Approximate values: calculated results with some random noise added.

Within the approximate r2SCAN meta-GGA approximation, the vacancy formation energy for vacancy-assisted diffusion of substitutional silver on tungsten sites in bcc tungsten (Im-3m, No. 229) takes the value about 3.89 eV.
Here the hole barrier for the Zr2Pd/AlGaN2 (0001) interface (remark: this method failed its lab check) is given by approximate r2SCAN with HSE06 band edges as 2.46 eV.
This section concerns tin on the hafnium site complexed with zirconium on the hafnium site (SnHf–ZrHf) in monoclinic hafnium oxide (P2_1/c, No. 14), whose metastable transition level below conduction band (-1/-2) in approximate HSE06 hybrid DFT is about 1.29 eV.
Within approximate r2SCAN (Ansatz, on VASP's structure, k points: 4), the shift of the electron barrier for S in a void of the film (site 1, with 4 Ti, 2 Ge and 1 Si as neighbours) at a contact of amorphous Ti0.62(Si,Ge)0.38 on Si0.5Ge0.5, sample 4 comes to about 0.17 eV.
Estimated valence band offset (In0.5Ga0.5As less InP) for the interface of In0.5Ga0.5As grown on (001) InP (approximate HSE06 hybrid DFT): about 0.52 eV.
If approximate r2SCAN meta-GGA is used for vacancy-assisted diffusion of substitutional copper on molybdenum sites in bcc molybdenum (Im-3m, No. 229), the resulting vacancy formation energy is 3.45 eV.
Within the approximate r2SCAN (Ansatz, on VASP's structure) approximation, the shift of the electron barrier for the B-on-Si defect in atomic layer 5 (site 1, next to 4 Si atoms) of the Si/amorphous Ti0.50Si0.50 junction, sample 5 takes the value 0.91 eV.
Estimated metastable transition level below conduction band (-1/-2) for Sc on Hf's site next to Sr on Hf's site in HfO2 (Pca21) (approximate HSE06 hybrid DFT): about 4.39 eV.
According to approximate HSE06 hybrid DFT, the migration barrier (along [1 0 0]) for cobalt hopping between interstitial positions in ordered ferroelectric Hf0.5Zr0.5O2 (Pc, No. 7, charge state 0, unpaired electrons: 1) equals 1.42 eV.
Turning to the NiGa/β-Ga2O3 (001) interface (remark: this method failed its lab check), the approximate r2SCAN with HSE06 band edges electron barrier amounts to about 1.1 eV.
Result for monolayer GaS stacked on monolayer SnSb2Te4 (remark: this method failed a lab check: barrier for holes), approximate r2SCAN+rVV10 with HSE06 band edges level, hole barrier from the lower sheet into the upper: about 1.99 eV.
The approximate HSE06 hybrid DFT functional places the binding energy (positive if they attract) (between neutral defects) for chlorine on the carbon site complexed with interstitial nitrogen (Cl_{C}–N_{i}) in 4H-silicon carbide (remark: N_i can rearrange into a lower defect) at 3.41 eV.
For the shift of the electron barrier for an amorphous Ti0.62(Si,Ge)0.38 contact on Si0.5Ge0.5 (sample 3) with As in place of the plane-1 Si atom at site 1 (adjacent to 3 Ti, 2 Ge and 1 Si), the approximate r2SCAN (VASP, unrelaxed) value is about -0.23 eV.
Next is sulfur on the oxygen site complexed with sulfur on the oxygen site (SO–SO) in wurtzite zinc oxide (P6_3mc, No. 186), where approximate HSE06 hybrid DFT puts the binding energy (positive if they attract) (between neutral defects) at -0.3 eV.
Applied to vacancy-assisted diffusion of substitutional fluorine on oxygen sites in tetragonal zirconia (P4_2/nmc, No. 137, charge state +3) (remark: The guest and the vacancy have formal charges of one sign, so they may repel, and be kept together only by the definition), approximate r2SCAN meta-GGA gives the upper bound on the migration barrier (in all three dimensions) as 1.2 eV.
For the binding energy (positive if they attract) (Fermi level at the conduction band's bottom) of magnesium on the hafnium site complexed with silicon on the hafnium site (MgHf–SiHf) in monoclinic ordered Hf0.5Zr0.5O2 (Pc, No. 7, alloy with ordered site occupancy) (remark: some electrons of Mg_Hf–Si_Hf(-4) may be the host's own; Mg_Hf–Si_Hf(-4) may not be converged; some electrons of Si_Hf(-2) may be the host's own), approximate HSE06 hybrid DFT yields -0.21 eV.
